Machine-learning estimates, not calculations

| formula | space group | system | functional | result |
|---|---|---|---|---|
| alpha-quartz silica | P3221 | (N_{i}–Ge_{Si}) defect complex | ML-estimated DFT-HSE06 | pairing energy ((Ge_{Si}-N_{i}) (q = +2) formed from Ge_{Si} (q = 0) + N_{i} (q = +2), positive if bound) 0.15 eV |
| baddeleyite-type hafnium oxide | - | (N_{i}–N_{O}) defect complex | ML-predicted DFT-HSE06 | pairing energy (neutral defects, positive if bound) 2.47 eV |